Properties predicted by machine learning for known or invented materials (not simulated directly):

With ML-HSE06 with spin–orbit coupling, we obtain for the Al<sub>0.0625</sub>Ga<sub>0.9375</sub>As<sub>0.3125</sub>P<sub>0.6875</sub>/GaAs heterojunction on AlAs(110) (remark: this method failed a lab check) a valence band offset ΔE<sub>v</sub> (positive if lower in GaAs) of -0.24 eV.
With ML-DFT-r2SCAN, we obtain for NiIr2In9 (P6/mmm) a resistivity ρ at 300 K of 25.4 uOhm cm.